Estimates for ideal, clean interfaces

compound & method & remark & work of separation [J/m²] \\
\hline
cubic LuRh2(100)/fcc Ag(110) interface & ML-estimated r2SCAN+rVV10 & - & 2.8 \\
rock-salt NdN(100)/cubic LaAlO3(100) interface & ML-estimated r2SCAN+rVV10 & - & 2.59 \\
orthorhombic Cu2SnTe3(010)/1T'-MoTe2(001) interface & ML-estimated r2SCAN+rVV10 & - & 0.26 \\
hexagonal LiPd(0001)/orthorhombic ZrPtGe(100) interface & ML-estimated r2SCAN+rVV10 & - & 3.73 \\
orthorhombic Y3Ge4(001)/hexagonal AlB2(10-11) interface & ML-estimated r2SCAN+rVV10 & - & 1.76 \\
hexagonal SrIn2P2(0001)/ε-ZnO2H2(001) interface & ML-estimated r2SCAN+rVV10 & - & 1.31 \\
trigonal ZrTe2(0001)/tetragonal PtS(100) interface & ML-estimated r2SCAN+rVV10 & this method failed a lab check: work of separation & 0.92 \\
orthorhombic BaPd(010)/hexagonal Tm(10-11) interface & ML-estimated r2SCAN+rVV10 & - & 1.45 \\
tetragonal MoSi2(110)/monoclinic TiO(20-1) interface & ML-estimated r2SCAN+rVV10 & - & 2.66 \\
cubic MgSe(100)/mullite-type Bi2Al4O9(100) interface & ML-estimated r2SCAN+rVV10 & - & 0.21 \\
hexagonal Pt2B(0001)/cubic ScAuSn(110) interface & ML-estimated r2SCAN+rVV10 & this method failed a lab check: work of separation & 3.31 \\
cubic SrPd2(110)/cubic BaMoO3(110) interface & ML-estimated r2SCAN+rVV10 & - & 1.6 \\
orthorhombic PtSi(011)/tetragonal NbAs(001) interface & ML-estimated r2SCAN+rVV10 & - & 3.8 \\
Fm-3m Au(111) on R-3c Ni3C(01-12) & ML-estimated r2SCAN+rVV10 & - & 3.35 \\
rhombohedral Ba2NF(10-14)/rock-salt LiH(100) interface & ML-estimated r2SCAN+rVV10 & - & 0.49 \\
tetragonal MoO2(100)/rhombohedral PdCoO2(0001) interface & ML-estimated r2SCAN+rVV10 & - & 2.38 \\